ML estimates for possibly hypothetical materials (not calculations)

compound  symmetry  system  method  remark  ionisation energy [eV]
Pr2Mo4O15(0 1 0) surface  P-1  -  ML-r²SCAN+U  4f levels left out  8.02
Ti2Fe3Sb2(0001) surface  R3m  -  ML-r²SCAN+rVV10  -  3.94
magnesium cyanamide(0 0 1) surface  Pbcm  -  ML-r2SCAN  -  5.82
BaV2O5(0 1 0) surface  Pmmn  -  ML-r²SCAN+U  -  4.06
YIn7Al24P32  P-43m  (221) surface  ML-r²SCAN+rVV10  -  5.64
TeS7O24(0 1 0) surface  Pnma  -  ML-r²SCAN+U  -  9.29
CuFe2IrC2O4F12(0 1 0) surface  C2/c  -  ML-r²SCAN+rVV10  -  7.53
KCa2Si2Ag3S8(0 0 1) surface  I-42m  -  ML-r2SCAN  -  5.25
Ga3O3N  P63/m  (21-31) surface  ML-r2SCAN  -  6.19
mercury peroxide(5 0 1) surface  Pnnm  -  ML-r2SCAN  -  5.83
RaTm2Se4  Pnma  (001) surface  ML-r²SCAN+rVV10  4f levels left out  5.50
YPtAlO5(1 0 0) surface  Pbam  -  ML-LDA  -  5.05
C12H24Ba2Cl2N4NiO18(0 1 -2) surface  P-1  -  ML-r²SCAN+U+rVV10  -  5.94
Ca8YIn15O32(0001) surface  R-3m  -  ML-r2SCAN  -  4.69
NpCl4F(1 1 0) surface  I4/m  -  ML-r²SCAN+rVV10  -  7.99
Zn5OSe4(1 1 0) surface  I-4m2  -  ML-r2SCAN  -  6.09
aluminum molybdate(10-11) surface  R-3  -  ML-r2SCAN  -  8.23
Ga4GeAs2S(1 0 2) surface  I-42m  -  ML-r²SCAN+rVV10  -  5.23
Rb5Sr3PtBi3(1 1 0) surface  Pmn21  -  ML-r²SCAN+rVV10  -  2.09
MgSc4O9  P2/c  (111) surface  ML-r²SCAN+rVV10  -  5.94
Cs2Cu2CaI3Br3(1 0 1) surface  P21/m  -  ML-r²SCAN+rVV10  -  4.50
K2NaV5O14·5H2O  P-1  (122) surface  ML-r2SCAN  -  6.78
NaCuZrTe3(0 1 0) surface  Pnma  -  ML-r²SCAN+rVV10  -  3.49
Li2MgTiO4(0 0 1) surface  P42/mcm  -  ML-r2SCAN  -  5.43